A fitted model's guesses for materials that may not exist:

We ran ML-r²SCAN on KLiSO4 (P-4m2, tetragonal) and found that its static dielectric constant ε0 is 5.46. When a-Ag0.2Ga0.14Si0.55Se0.11 is calculated with ML-r²SCAN+rVV10 (remark: a learned potential made the glass), the Young's modulus of elasticity is 79 GPa. When V and Cu on each other's sites in CuZnV2O7 (C2) (charge: 0) is calculated with ML-r²SCAN, the ΔE for site exchange of a nearby atom pair is 2.42 eV. When Sn(100) in contact with BeAl2O4(101) (olivine structure) is calculated with ML-r²SCAN+rVV10 with HSE06 band edges, the n-SBH is 4.57 eV. When Hg0.1875Cd0.8125S0.0625Te0.9375/Hg0.625Zn0.3125Cd0.0625Te, strained to Hg0.1875Mg0.8125Te (001) is calculated with ML-HSE06 with spin–orbit coupling (remark: this method failed a lab check), the conduction band offset Ec(Hg0.625Zn0.3125Cd0.0625Te) − Ec(Hg0.1875Cd0.8125S0.0625Te0.9375) is -0.30 eV. When the neutral Sn vacancy in CuSnO3 (R-3, rhombohedral) (Sn-rich regime) is calculated with ML-r²SCAN, the E_form is 8.81 eV. When Li2Ti4PdPt (P4/mmm, tetragonal) is calculated with ML-r²SCAN, the predicted band-gap energy is 0.00 eV. We ran ML-r²SCAN+rVV10 on double-layer Nb3Br8 (remark: this method failed a lab check) and found that its W_sep is 0.235 J/m². We ran ML-r²SCAN+U on Rb2NiF6 (Fm-3m, cubic) (remark: without LO-TO splitting) and found that its highest optical phonon frequency at Γ is 637 cm^-1. When ZnSiSbP (I2_12_12_1, orthorhombic) is calculated with ML-r²SCAN, the G-modulus is 44.1 GPa. When Hg0.25Zn0.6875Cd0.0625S0.5Se0.5/In0.625Al0.375As on InP(001) is calculated with ML-HSE06 with spin–orbit coupling (remark: this method failed a lab check), the valence band offset Ev(Hg0.25Zn0.6875Cd0.0625S0.5Se0.5) − Ev(In0.625Al0.375As) is -0.57 eV. When the interface between TaSi2 and β-Ga2O3(-201) is calculated with ML-r²SCAN, the interface energy per unit area is 0.18 J/m².